Machine-learning estimates, not calculations

## Al2O3 [R-3c], mobile interstitial P, q = +1, corundum
estimated HSE06 results
activation energy for migration: 1.96 eV

## rutile SnO2, interstitial W carrying total charge +4
ML-HSE06 results
diffusion barrier: 1.62 eV

## Si [Fd-3m], Ru migration by the interstitial mechanism, diamond-cubic, charge +2
surrogate r2SCAN results
migration barrier: 1.28 eV

## YOF [R-3m], Sb_Y with a neighbouring V_Y in charge state -1, rhombohedral
surrogate HSE06 results
migration barrier: 3.35 eV

## GaP, N atom at an interstitial site carrying total charge -1, zinc-blende
ML-predicted r2SCAN results
energy barrier for diffusion (excluding formation): 1.42 eV

## HfO2, diffusing Ni interstitials, q = +3, polar orthorhombic
surrogate r2SCAN results
migration enthalpy: 2.69 eV

## SiC [F-43m], vacancy-mediated hafnium diffusion, 3C, on C's site, paired with a vacancy of C, charge -1
ML-estimated HSE06 results
rate-limiting migration barrier: 4.93 eV

## ZnSe [F-43m], Sb migration by the interstitial mechanism, zinc-blende, charge +1
ML-predicted r2SCAN results
migration barrier: 0.73 eV

## Y2O3, Se interstitial in the 0 charge state, bixbyite
ML-estimated r2SCAN results
activation energy for migration: 1.1 eV

## CdTe [F-43m], Cd-site Sn with an adjacent Cd vacancy in charge state 0, zinc-blende
ML-predicted HSE06 results
migration barrier: 1.81 eV